Values estimated by a neural network for known or invented materials (not simulated directly).

According to an ML model of the study of adsorption in HSE06+D4 (starting from r2SCAN's structures), the (110) surface of MnCo3B2 (Pma2) has an adsorption energy of CO by HSE06+D4 of -2.1 eV.
At the ML-RPBE level, the cubic BaHgIn (110) surface (Fm-3m) shows an adsorption energy of N by RPBE of 0.7 eV.
At the ML-RPBE level, a (100)-oriented surface of cubic TiC (titanium(IV) carbide) (Fm-3m) shows an adsorption energy of Cl by RPBE of -0.4 eV.
According to an ML model of the study of adsorption in HSE06 (starting from r2SCAN's structures), the orthorhombic KB3Se5 (120) surface (Pna21) has an adsorption energy of O by HSE06 of 0.8 eV.
According to an ML model of the study of adsorption in HSE06+D4 (starting from r2SCAN's structures), the (010) surface of Sn2Fe5Te (Pbam) has an adsorption energy of O by HSE06+D4 of 0.2 eV.
According to ML-RPBE, the hexagonal RbSnSb (0001) surface (P63mc) has an adsorption energy of C by RPBE of 4.7 eV.
According to an ML model of the study of adsorption in HSE06+D4 (starting from r2SCAN's structures), the tetragonal LaY3MgCrNi8 (100) surface (P4/mmm) has an adsorption energy of OH by HSE06+D4 of -2.1 eV.
According to ML-RPBE, the orthorhombic Zr2Ag4Zn3 (015) surface (Fmmm) has an adsorption energy of CO by RPBE of -1.6 eV.
According to an ML model of the study of adsorption in HSE06+D4 (starting from r2SCAN's structures), the (010) surface of SrZr2N3 (Pnma) has an adsorption energy of CO by HSE06+D4 of -1.5 eV.
According to an ML model of the study of adsorption in HSE06+D4 (starting from r2SCAN+rVV10's structures), the cubic FeInBi (110) surface (F-43m) has an adsorption energy of O by HSE06+D4 of 0.2 eV.
At the ML-r²SCAN level, the monoclinic Hf4Zr6Zn15Au20 (010) surface (Cm) shows an adsorption energy of H by r2SCAN of -0.6 eV.
According to an ML model of the study of adsorption in HSE06+D4 (starting from r2SCAN's structures), the (321) surface of Ga (Im-3m) has an adsorption energy of H by HSE06+D4 of 0.2 eV.
At the ML-RPBE level, the tetragonal ZrAu2Zn9 (110) surface (I41/amd) shows an adsorption energy of CO by RPBE of -0.9 eV.
At the ML-RPBE level, the (210) surface of Ni2Ga (Pnma) shows an adsorption energy of C by RPBE of 2.3 eV.
At the ML model of the study of adsorption in HSE06 (starting from r2SCAN's structures) level, the tetragonal Zn3Ga8 (001) surface (P4/mmm) shows an adsorption energy of H by HSE06 of 0.4 eV.
At the ML-RPBE level, the orthorhombic BaSrCa2 (130) surface (Cmcm) shows an adsorption energy of CH3 by RPBE of 0.3 eV.
At the ML-r²SCAN level, the rhombohedral TiTaC2 (10-14) surface (R-3m) shows an adsorption energy of O by r2SCAN of 0.1 eV.
According to ML-RPBE, the orthorhombic HfCoZn (011) surface (Cmcm) has an adsorption energy of N by RPBE of -1.3 eV.
At the ML-RPBE level, the (01-15) surface of Ru5Ag7 (R3m) shows an adsorption energy of O by RPBE of 0.7 eV.
According to ML-r²SCAN, the (112) surface of Sb2ZrGe (Cmcm) has an adsorption energy of CH3 by r2SCAN of 0.3 eV.
At the ML-RPBE level, the (130) surface of C24H8 (Cmc21) shows an adsorption energy of H by RPBE of 0.2 eV.
At the ML model of the study of adsorption in HSE06+D4 (starting from r2SCAN's structures) level, the (001) surface of ZnCr2O7 (P21) shows an adsorption energy of NH3 by HSE06+D4 of -1.3 eV.
At the ML model of the study of adsorption in HSE06+D4 (starting from r2SCAN's structures) level, the (10-11) surface of Ba3SbAu4Se3 (P-6m2) shows an adsorption energy of O by HSE06+D4 of 0.7 eV.
According to an ML model of the study of adsorption in HSE06+D4 (starting from r2SCAN's structures), the (012) surface of ZrNpAl4Se6 (Pm) has an adsorption energy of OH by HSE06+D4 of -1.8 eV.
At the ML model of the study of adsorption in HSE06 (starting from r2SCAN+rVV10's structures) level, the trigonal TlPt2Se3 (0001) surface (P-3m1) shows an adsorption energy of O by HSE06 of 2.6 eV.
At the ML-RPBE level, the (10-11) surface of CeAl2 (P6/mmm) shows an adsorption energy of OH by RPBE of -1.5 eV.
According to ML-r²SCAN, the monoclinic Sc5Se8 (20-1) surface (C2/m) has an adsorption energy of H by r2SCAN of -0.2 eV.
According to an ML model of the study of adsorption in HSE06 (starting from r2SCAN's structures), the rhombohedral CdGa4Sb4Se (11-20) surface (R3m) has an adsorption energy of OH by HSE06 of 0.4 eV.
According to ML-RPBE, a (001)-oriented surface of orthorhombic CoGe (cobalt monogermanide) (Pnma) has an adsorption energy of COOH by RPBE of -0.8 eV.
According to an ML model of the study of adsorption in HSE06 (starting from r2SCAN's structures), the tetragonal Mo7Ga (001) surface (I4/mmm) has an adsorption energy of H by HSE06 of -0.7 eV.
At the ML-r²SCAN level, the tetragonal NbVNi2 (101) surface (P4/mmm) shows an adsorption energy of H2O by r2SCAN of -0.8 eV.
According to ML-r²SCAN, the hexagonal UIrP (11-21) surface (P-62m) has an adsorption energy of CH3 by r2SCAN of 0.1 eV.